formula  theory  remark  threshold shift [V]
amorphous SiO2/HfO2 stack with an oxide layer whose cations are 75% titanium and 25% gadolinium  ML-r²SCAN  a learned potential made the glass; this method failed a lab check; the HfO2 is largely crystalline  -0.142